Machine-learning estimates, not calculations

- cubic CeO2 (110) on a bixbyite-type Pr2O3 (110) substrate: ML-estimated r²SCAN+rVV10 work per unit area to separate the interface into two free surfaces 2.46 J/m²
- trigonal La2O3 (0001) on a hexagonal K3P (10-10) substrate: ML-estimated r²SCAN+rVV10 work per unit area to separate the interface into two free surfaces 0.3 J/m²
- I41/amd TbAsO4(100) on I-42d CuGaSe2(110): ML-estimated r²SCAN+rVV10 work per unit area to separate the interface into two free surfaces 0.54 J/m²
- P63/mcm Zr5Si3(10-10) on Pmc21 AlGaN2(100) [wurtzite (11-20)]: ML-estimated r²SCAN+rVV10 (remark: this method failed a lab check: work of separation) work per unit area to separate the interface into two free surfaces 3.02 J/m²
- tetragonal AcOCl (001) on a rutile-type CoF2 (100) substrate: ML-estimated r²SCAN+rVV10 work per unit area to separate the interface into two free surfaces 0.87 J/m²
- Fd-3m Fe3O4(100) on Pm-3m HoRh(111): ML-estimated r²SCAN+rVV10 work per unit area to separate the interface into two free surfaces 2.94 J/m²
- cubic ThN (100) on a MgCu2-type HfMo2 (100) substrate: ML-estimated r²SCAN+rVV10 work per unit area to separate the interface into two free surfaces 3.65 J/m²
- Au (001)/ruthenium diboride-type RuB2 (210) stack: ML-estimated r²SCAN+rVV10 (remark: this method has passed no lab check, and failed one on pairs that react) reversible work per unit area to separate the interface into two free surfaces 2.74 J/m²
- Nb(110) on HfSiO4(100) (zircon structure): ML-estimated r²SCAN+rVV10 (remark: this method failed a lab check: a work of adhesion's change between two substrates) reversible work per unit area to separate the interface into two free surfaces 1.52 J/m²
- orthorhombic Sb2Se3 (101) on a rhombohedral KDyS2 (10-14) substrate: ML-estimated r²SCAN+rVV10 work per unit area to separate the interface into two free surfaces 0.38 J/m²
- C49 ZrSi2 (001) on a rhombohedral Bi2Te2Se (0001) substrate: ML-estimated r²SCAN+rVV10 (remark: this method failed a lab check: work of separation) work per unit area to separate the interface into two free surfaces 0.58 J/m²
- Y (0001)/FeB-type ZrSi (111) stack: ML-estimated r²SCAN+rVV10 (remark: this method has passed no lab check, and failed one on pairs that react) reversible work per unit area to separate the interface into two free surfaces 2.58 J/m²
- orthorhombic GdScO3 (100) on an orthorhombic CaSnO3 (001) substrate: ML-estimated r²SCAN+rVV10 work per unit area to separate the interface into two free surfaces 3.04 J/m²
- orthorhombic WP2 (010) on a trigonal SnSe2 (0001) substrate: ML-estimated r²SCAN+rVV10 (remark: this method failed a lab check: work of separation) work per unit area to separate the interface into two free surfaces 0.25 J/m²
- hexagonal Sr (10-10) on an orthorhombic Pd2B (110) substrate: ML-estimated r²SCAN+rVV10 work per unit area to separate the interface into two free surfaces 2.47 J/m²
- Pm-3n Mo3Si(100) on Pm-3m MgAg(100): ML-estimated r²SCAN+rVV10 work per unit area to separate the interface into two free surfaces 2.67 J/m²